Estimates for ideal, clean interfaces

Within ML-r2SCAN+rVV10, Im-3m Na(110) on Fm-3m NaI(110) (remark: this method failed a lab check: work of separation) is found to have an ideal work of separation of 0.23 J/m2. cubic Si(111) on a hexagonal Sc2O2S(0001) substrate was studied in ML-r2SCAN+rVV10, where its ideal work of separation equals 0.98 J/m2. Within ML-r2SCAN+rVV10, Pnma SrRuO3(010) on P4/nmm SnO(001) (remark: this method failed a lab check: work of separation) is found to have an ideal work of separation of 1.21 J/m2. hexagonal NbAu2(10-10) on a monoclinic BiVO4(110) substrate was studied in ML-r2SCAN+rVV10 (remark: this method failed a lab check: work of separation), where its ideal work of separation equals 3.09 J/m2.